Machine-learning estimates, not calculations

ML-predicted HSE06 predicts that O-site F with an adjacent O vacancy, q = -1 in BeO (wurtzite) has a migration barrier of 5.24 eV.